Neural-network predictions for materials that may not exist:

## Sb (0001)/CaWO4 (112) interface
ML-r2SCAN+rVV10 with HSE06 band edges results
ΦBn: 1.41 eV

## In4Sb3As in P-43m, interchange of one As atom and one Sb atom, charge: 0
ML-r2SCAN+rVV10 results
formation energy of a close antisite pair: -0.13 eV

## Pt5Ga3/SiGe (001) Schottky contact
ML-DFT (r2SCAN) results
γ_int: -0.07 J m-2

## Hf3Zr2Sc11Al12Sn2 in P3m1
ML-DFT (r2SCAN) results
ΔEf: -0.51 eV/atom

## Zr10Ge7 in P-31m, (2-1-12) surface
ML-DFT (r2SCAN) results
surface formation energy: 1.81 J m-2

## Sr2Ca2Sb3 in C2/m
ML-r2SCAN+rVV10 results
mh: 0.93 m0

## Zn0.25Cd0.75Se/Al0.5625Ga0.4375As0.25Sb0.75 on GaAs(110)
ML-HSE06 with spin–orbit coupling results
remark: this method failed a lab check
band offset VBM(Zn0.25Cd0.75Se) − VBM(Al0.5625Ga0.4375As0.25Sb0.75): -1.38 eV

## amorphous Ti85B11Co4
ML-DFT (r2SCAN) results
remark: a learned potential made the glass
formation energy per atom: -0.03 eV/atom